Rough figures, taken from calculations and perturbed at random.

The approximate r2SCAN+rVV10 with HSE06 band edges functional places the valence band discontinuity ΔE_v (positive if higher in InAs) for InAs (110) grown on InTaO4 (110) at 3.27 eV.
For the valence band discontinuity ΔE_v (positive if higher in BaTiO3) for R3m BaTiO3(11-20) on P41212 SiO2(100), the approximate r2SCAN+rVV10 with HSE06 band edges value is 1.49 eV.
With the approximate r2SCAN+rVV10 with HSE06 band edges functional, the valence band discontinuity ΔE_v (positive if higher in GeS) for GeS (100) grown on RbCaF3 (100) works out to about 2.75 eV.
We consider I-42d ZnGeAs2(110) on P61 In2Se3(10-10), for which the approximate r2SCAN+rVV10 with HSE06 band edges valence band discontinuity ΔE_v (positive if higher in ZnGeAs2) is 1.7 eV.
With approximate r2SCAN+rVV10 with HSE06 band edges, the valence band discontinuity ΔE_v (positive if higher in PbTiO3) for tetragonal PbTiO3 (100) grown on orthorhombic perovskite BaTiO3 (100) is about 0.7 eV.
For the valence band discontinuity ΔE_v (positive if higher in SrF2) for SrF2 (110) grown on cubic La2O3 (110), the approximate r2SCAN+rVV10 with HSE06 band edges value is about -3.36 eV.
Approximate r2SCAN+rVV10 with HSE06 band edges | SrAgP (10-12) grown on Ca4As2O (001) | valence band discontinuity ΔE_v (positive if higher in SrAgP) | about 1.21 eV
If you need the valence band discontinuity ΔE_v (positive if higher in BiFeO3) for BiFeO3 (11-20) grown on SrSnO3 (001), approximate r2SCAN+rVV10 with HSE06 band edges gives about 1.2 eV.
Note on PrSF (001) grown on ThOS (001) (remark: 4f levels left out): valence band discontinuity ΔE_v (positive if higher in PrSF) with approximate r2SCAN+rVV10 with HSE06 band edges is -0.12 eV.
When As2SO6 (001) grown on SnO2 (101) is treated with approximate r2SCAN+rVV10 with HSE06 band edges, the valence band discontinuity ΔE_v (positive if higher in As2SO6) is 0.47 eV.
The approximate r2SCAN+rVV10 with HSE06 band edges prediction for the valence band discontinuity ΔE_v (positive if higher in CsF) of CsF (100) grown on CaF2 (110) is about 0.20 eV.
